non-crystalline GeAsTeSe (atomic ratio Ge:As:Te:Se = 39:10:21:30) by an ML model of a learned potential -> density 4.82 g/cm^3
amorphous Si70Mg20Y10 oxynitride with 36% N by an ML model of a learned potential -> density 3.01 g/cm^3
non-crystalline GeAsSeS (atomic ratio Ge:As:Se:S = 33:5:51:11) by an ML model of a learned potential -> density 3.98 g/cm^3
non-crystalline GeAsSe (atomic ratio Ge:As:Se = 21:20:59) by an ML model of a learned potential -> density 4.10 g/cm^3
non-crystalline Si23.4Sr14.9O61.7 by an ML model of a learned potential -> density 3.24 g/cm^3
non-crystalline Si20.3Al8.7La5.8Sr1.4O63.8 by an ML model of a learned potential -> density 3.15 g/cm^3
non-crystalline Si17.89Mg17.5Al3.58Ti0.8O60.24 by an ML model of a learned potential -> density 2.62 g/cm^3
non-crystalline GaAsTeS (atomic ratio Ga:As:Te:S = 12:3:17:68) by an ML model of a learned potential -> density 3.29 g/cm^3